Pt (111) on top of Sr-terminated SrVO₃ (001)
functional: ML-r2SCAN+rVV10
remark: this method failed a lab check
work of separation: 1.5 J/m²

Ba2Ca7 (R-3m), (0001) surface
functional: ML-DFT-r2SCAN
work function: 2.6 eV

ordered PtSe₀.₂₅S₀.₇₅ (P-4m2)
functional: ML-DFT-HSE06
predicted band gap: 1.5 eV

Sn (100) on top of Al₂SiO₅ (101)
functional: ML-r2SCAN+rVV10 with HSE06 band edges
electron barrier: 2.7 eV

amorphous Te56Bi33As7Y4 oxide
functional: ML-r2SCAN+rVV10
remark: a learned potential made the glass
Young's modulus: 43 GPa

La₃Te₂S (P-3m1), (10-12) slab
functional: ML-r2SCAN+rVV10
work function: 2.7 eV

TlGa(CO₃)₂ (C2/c)
functional: ML-DFT-r2SCAN
hole mass: 4 m_e

AlAs/Al₀.₁₈₇₅Ga₀.₈₁₂₅As₀.₈₇₅P₀.₁₂₅ heterostructure, strained to GaAs (001)
functional: ML-HSE06 + SOC
remark: this method failed a lab check
electron barrier from the first layer into the second: 0.1 eV

PbSnS₂ (Pmc2₁)
functional: ML-r2SCAN+rVV10
shear modulus: 21 GPa

SrAg₂SnS₄ (I222), neutral missing Ag atom (VAg), Ag-rich conditions
functional: ML-DFT-r2SCAN
formation energy: 0.1 eV

Sn (100) on top of TiN (001)
functional: ML-r2SCAN+rVV10
remark: this method failed a lab check
work of separation: 1.1 J/m²

IrAsSe (Fddd), temperature: 300
functional: ML-r2SCAN+rVV10
mean lattice thermal conductivity with one isotope of each element at 300 K by the Boltzmann equation in r2SCAN: 27 W/(m K)

AlGaN₂ (000-1)/GdSi₂ interface
functional: ML-r2SCAN with HSE06 band edges
remark: this method failed a lab check; 4f levels left out
electron barrier: 1.8 eV

BePd gate on a-HfO₂
functional: ML-DFT-r2SCAN
remark: a learned potential made the glass; this method failed a lab check
effective work function: 3.9 eV

amorphous Al₀.₆₈Sc₀.₂₃Si₀.₀₉O₀.₆₁₈N₀.₆₁₈
functional: ML-r2SCAN+rVV10
remark: a learned potential made the glass
formation energy: -2.3 eV/atom

PtCu on amorphous HfSiO4
functional: ML-DFT-r2SCAN
remark: a learned potential made the glass
unrelaxed work of separation: 0.9 J/m²